Estimates, from a fitted model

Columns: ML-estimated lattice parameter c [Å]; ML-estimated volume per atom [Å³/atom]; ML-estimated shear modulus [GPa]
Ce9Ta16Cl3 (space group P63/m) | 7.33 22.9 34.1
Rb1.54Cu0.71Ti7.29O16 (space group I4/m) | 7.11 12.42 58
Ca(AgP)2 (space group I4/mmm) | 10.07 18.97 35.5
Fe1.86Zn0.87Pd0.27P0.4As0.6 (space group I-4) | 5.23 13.33 54
PrCoGe2.85Sn0.15 (space group I4mm) | 10.61 18.45 52
Cs3S2BrO7 (space group P63/mmc) | 9.30 21.3 10.0
Mg0.95Sr0.05Cd2P2 (space group P-3m1) | 7.77 21.2 31.1
Cd3Ir13B2 (space group P6/mmm) | 5.51 14.25 96